Estimated by a model fitted to DFT

* rhombohedral LaCuO3 (10-14) on a CrB-type TaB (001) substrate: estimated r²SCAN+rVV10 work of separation (WoS) 4.51 J/m^2
* orthorhombic SiS2 (100) on an α-Cr2O3 (01-12) substrate: estimated r²SCAN+rVV10 work of separation (WoS) 0.3 J/m^2
* rock-salt TbAs (100) on an orthorhombic BaSiO3 (001) substrate: estimated r²SCAN+rVV10 (remark: this method failed a lab check: work of separation) work of separation (WoS) 0.61 J/m^2
* HfC (110)/Zn (0001) interface: estimated r²SCAN+rVV10 (remark: this method has passed no lab check, and failed one on pairs that react) interfacial cleavage energy 3.09 J/m^2